Predictions of a model fitted to DFT for known or invented materials (not first-principles results).

crystal  symmetry  method  direct-transition absorption coefficient α(589 nm) [per μm]
orthorhombic GaGeF5  #71  ML-r²SCAN shifted to the HSE06 gap  0.0
cubic Ba2AlMoO6  #225  ML-r²SCAN+U shifted to the HSE06 gap  0.5
monoclinic Li3LaBi2Se6  #12  ML-r²SCAN shifted to the HSE06 gap  0.0
monoclinic Pb2YSbSe6  #12  ML-r²SCAN shifted to the HSE06 gap + spin-orbit coupling  24.0
Mg2In3TiS8  R-3m  ML-r²SCAN shifted to the HSE06 gap  0.3
BaAlH4Br  C2/m  ML-r²SCAN shifted to the HSE06 gap  0.0
orthorhombic Rb3BO3 (rubidium orthoborate)  #55  ML-r²SCAN shifted to the HSE06 gap  0.0
monoclinic Sr6Pd5O15  #5  ML-r²SCAN shifted to the HSE06 gap  0.0
orthorhombic C7In3NF2  #61  ML-r²SCAN+rVV10 shifted to the HSE06 gap  0.4
C9H10BF3N3P  P21  ML-r²SCAN+rVV10 shifted to the HSE06 gap  0.0
triclinic S38H30Cl2O2P2Ru  #2  ML-r²SCAN+rVV10 shifted to the HSE06 gap  0.0
triclinic AgCu2As3O10  #2  ML-r²SCAN+U shifted to the HSE06 gap  0.0
Ca2ScTaO6  C2/m  ML-r²SCAN shifted to the HSE06 gap  0.0
cubic Rb2BaMgF6  #225  ML-r²SCAN+U shifted to the HSE06 gap  0.0
orthorhombic BaAg2GeSe2Te2  #42  ML-r²SCAN+rVV10 shifted to the HSE06 gap  4.5
monoclinic C5H4N2O7U  #14  ML-r²SCAN+rVV10 shifted to the HSE06 gap  0.0